Machine-learning estimates, not calculations

Compound	Symmetry	Case	Theory	Remark	(+3/+1) thermodynamic transition level below the conduction band edge [eV]
anatase TiO2	I41/amd	Br on O's site next to Mg on Ti's site	ML-estimated HSE06	shallow levels aren't counted	2.64